Estimated by a model fitted to DFT

Q: What does ML-DFT-HSE06 give for a defect pair of C-site H and Si-site vanadium in 4H-SiC?
A: The binding energy (H_C⁰ + vanadium_Si¹⁺ → (H_C–vanadium_Si)¹⁺, energy cost of separating the pair) is 1.09 eV.

Task: estimate the surrogate HSE06 result for C on Hf's site next to interstitial F in monoclinic HfO2 in P21/c.
Answer: binding energy (positive if they attract) (C_Hf(+1) + F_i(0) → C_Hf–F_i(+1)) 1.25 eV